Calculated results with some random noise added

According to approximate HSE06, the Ca_Ga-Zn_Ga pair in wurtzite GaN has a defect-pair binding energy for Ca_Ga(-1) + Zn_Ga(-1) → Ca_Ga–Zn_Ga(-2) of -0.65 eV.